Estimates, from a fitted model

Nominal ML-estimated elastic constant C12 of ErNi₂B₂Hg: 102 GPa
Nominal ML-estimated band gap E_g of Cd₃I₂S₂: 2.28 electron volts
Nominal ML-estimated bulk modulus of SmO₆: 42 GPa
Nominal ML-estimated band gap E_g of EuIr0.1Mn0.9O3 (Pnma): 1.15 electron volts
Nominal ML-estimated refractive index of CoS₀.₈Se₀.₂N₄ [Cmcm]: 2.36
Nominal ML-estimated high-frequency dielectric constant of Rb₃Co₂Br₇: 2.74
Nominal ML-estimated enthalpy of formation from the elements of Ca₃Cd₂B₆C₇: -0.25 eV/atom
Nominal ML-estimated refractive index of Mn₀.₉₈Fe₀.₀₁Cd₀.₉₁₁₈Cu₀.₀₅₈₂In₀.₀₄B₂O₆: 2.09